## Mn3P2RuO9 in P-1
ML-r2SCAN results
universal anisotropy: 0.6

## GaNi4Ir in F-43m
ML-r2SCAN results
universal anisotropy: 0.13

## PdAu2 in I4/mmm
ML-r2SCAN results
universal anisotropy: 1.9

## Y3GaO in Pm-3m
ML-r2SCAN results
universal anisotropy: 0.12

## Co5PtGa4 in P4/mmm
ML-r2SCAN results
universal anisotropy: 1.1

## YInGa in P6_3mc
ML-r2SCAN results
universal anisotropy: 0.3

## Cu2NiSnO4 in P2/m
ML-r2SCAN+U results
universal anisotropy: 2.1

## Pd5Hg3 in Cmmm
ML-r2SCAN results
universal anisotropy: 1.5

## LaRu2In2P in Pbcm
ML-r2SCAN results
universal anisotropy: 0.28

## Hf2ScNbAlZn5 in P4/mmm
ML-r2SCAN results
universal anisotropy: 2.2

## Sr8Al4Si3SbIr3 in I212121
ML-r2SCAN results
universal anisotropy: 0.28

## Mg2Ge5N8 in Cc
ML-r2SCAN results
universal anisotropy: 0.3

## Pd3CuAl in Cmcm
ML-r2SCAN results
universal anisotropy: 2.3

## Ba7Sb3O15 in P1
ML-r2SCAN results
universal anisotropy: 0.4

## LiV2O4 in F-43m
ML-r2SCAN results
universal anisotropy: 0.6

## Rh3In7 in Im-3m
ML-r2SCAN results
universal anisotropy: 0.19

## CaRuF4 in P2_1/c
ML-r2SCAN results
universal anisotropy: 6

## Bi6PbSe10 in R-3m
ML-r2SCAN+rVV10 results
universal anisotropy: 1.1

## Cs6TeSeO in Fm-3m
ML-r2SCAN results
universal anisotropy: 0.6

## La6GeAs2Te3 in C2/m
ML-r2SCAN+rVV10 results
universal anisotropy: 1.7

## Mn6Co8Re7GeB14 in Pnma
ML-r2SCAN results
universal anisotropy: 0.13

## BaRhAgTe2 in P4/nmm
ML-r2SCAN+rVV10 results
universal anisotropy: 0.4

## CaRhSn3 in I4mm
ML-r2SCAN results
universal anisotropy: 0.22

## CeCrSbO6 in Cc
ML-r2SCAN+U results
universal anisotropy: 0.4